ML-r2SCAN+rVV10 predicts that hexagonal B2O3(11-20) surface [P63] has a VBM depth below vacuum of 8.45 eV. ML-HSE06 predicts that monoclinic LiGe23O48 [C2] has a predicted E_gap of 1.18 eV. ML-r2SCAN gives trigonal Al7YPrNaC7 [P3m1] a G-modulus of 94 GPa. ML-r2SCAN gives the (11-21) surface of Hf4Mg7Al2GaFe2 [P-6m2] a surface energy γ of 1.29 J m-2. an ML model of the study of a defect (r2SCAN+rVV10, against HSE06's band edges) gives interstitial Li in CuHg2InSe4 [Cm] (remark: further charges may be stable) an E_f(defect) at EF = (EV + EC)/2 for the most favorable chemical potentials of 0.15 eV. ML-r2SCAN+rVV10 with HSE06 band edges gives the cubic BaZrO3 (100)/rhombohedral GaGeTe (0001) heterojunction a VBO (BaZrO3 − GaGeTe) of -1.54 eV. ML-r2SCAN gives monoclinic Cu3Ni2La2(51-1) surface [C2/m] a surface energy γ of 1.10 J m-2. ML-r2SCAN predicts that Ti4Zn3Al [P4/mmm] has a formation energy of -0.29 eV per atom.